Surrogate-model predictions

With estimated r2SCAN+rVV10, we obtain for Cmcm YGe(010) on I41/amd YPO4(100) (remark: this method failed a lab check: work of separation) a work of interfacial separation of 0.97 J/m^2. With estimated r2SCAN+rVV10, we obtain for Ti₃B₄(001) [Immm]/SrPd₅(11-21) [P6/mmm] a work of interfacial separation of 3.99 J/m^2. Calculations on BaS₃(101) [P-42₁m]/Pr₂O₂Se(0001) [P-3m1] with estimated r2SCAN+rVV10 yield a work of interfacial separation of 0.8 J/m^2. Calculations on YSi₂(10-11) [P6/mmm]/MoN(10-11) [P6₃mc] with estimated r2SCAN+rVV10 yield a work of interfacial separation of 2.84 J/m^2. Calculations on Fd-3m HfW2(110) on P63/mmc Mg(10-10) with estimated r2SCAN+rVV10 yield a work of interfacial separation of 2.95 J/m^2. With estimated r2SCAN+rVV10, we obtain for Ti₃SiC₂(0001) [P6₃/mmc]/Pt(100) [Fm-3m] a work of interfacial separation of 6.38 J/m^2. Calculations on Ir₃Si(101) [I4/mcm]/Pr₂O₂S(0001) [P-3m1] with estimated r2SCAN+rVV10 (remark: this method failed a lab check: work of separation) yield a work of interfacial separation of 1.69 J/m^2. Calculations on Fm-3m Cu(100) on Fm-3m NaBr(110) with estimated r2SCAN+rVV10 (remark: this method failed a lab check: work of separation) yield a work of interfacial separation of 0.52 J/m^2. With estimated r2SCAN+rVV10, we obtain for Hf₃Te₂(001) [I4/mmm]/ZnTiO₃(0001) [R-3] (remark: this method failed a lab check: work of separation) a work of interfacial separation of 0.49 J/m^2. Calculations on Ag₂O(100) [Pn-3m]/CdTe(100) [F-43m] with estimated r2SCAN+rVV10 yield a work of interfacial separation of 1.27 J/m^2. Calculations on Li(110) [Im-3m]/Hf₂Ge(112) [I4/mcm] with estimated r2SCAN+rVV10 yield a work of interfacial separation of 1.94 J/m^2. Calculations on TiSe(10-10) [P6₃/mmc]/PbS(100) [Fm-3m] with estimated r2SCAN+rVV10 (remark: this method failed a lab check: work of separation) yield a work of interfacial separation of 0.26 J/m^2. With estimated r2SCAN+rVV10, we obtain for TiSi(210) [Pnma]/W(110) [Im-3m] a work of interfacial separation of 4.15 J/m^2. With estimated r2SCAN+rVV10, we obtain for Cu₆Sn₅(110) [C2/c]/ScN(100) [Fm-3m] (remark: this method failed a lab check: work of separation) a work of interfacial separation of 1.44 J/m^2. With estimated r2SCAN+rVV10, we obtain for TiIr₃(100) [Pm-3m]/W(110) [Im-3m] a work of interfacial separation of 6.26 J/m^2. With estimated r2SCAN+rVV10, we obtain for ScRh₃(100) [Pm-3m]/LaAlO₃(01-12) [R-3c] (remark: this method failed a lab check: work of separation) a work of interfacial separation of 1.52 J/m^2.